Neural-network predictions for known or invented materials.

formula & space group & system & method & remark & result \\
\hline
BaPtAgGe2 & #129 & - & ML-r2SCAN & - & compression modulus 81 GPa \\
interface between crystalline Mo3WC4 and amorphous Al2O3 & - & - & ML-r2SCAN & a learned potential made the glass & unrelaxed work of separation 0.88 J m-2 \\
TaRh3 on a GaN(000-1) substrate & - & - & ML-r2SCAN & - & interfacial energy per unit area (γ_int) 1.74 J m-2 \\
amorphous As71Sb14Se15 & - & - & ML-r²SCAN+rVV10 & a learned potential made the glass & Young's modulus (Y) 27.8 GPa \\
YScGe2O7 & #12 & - & ML-r²SCAN+U and HSE06 & - & static ε_r 10.9 \\
BiBO2Te & #36 & (010)-oriented surface & ML-r2SCAN & - & γ_surf 0.15 J m-2 \\
a-As25Te75 & - & - & ML-r²SCAN+D3 & a learned potential made the glass & E_form 0.12 eV per atom \\
TaIrV2O6 & R3 & - & ML-r²SCAN+U & - & effective mass (holes) 6.9 m0 \\